- V15MnC16 (Im-3m): ML-r2SCAN meta-GGA shear modulus 220 GPa